Calculated results with some random noise added

1. HfO2 (space group Pca21), C_O-Ti_Hf pair: approximate HSE06 charge-conserving binding energy for C_O(-2) + Ti_Hf(-2) → C_O–Ti_Hf(-4) -0.9 eV
2. monoclinic ZrO2 (space group P21/c), Y-on-Zr substitution and substitutional Si on the Zr site on neighbouring sites: approximate HSE06 binding energy (positive if they attract) (Si_Zr(+1) + Y_Zr(-1) → Si_Zr–Y_Zr(0)) 0.58 eV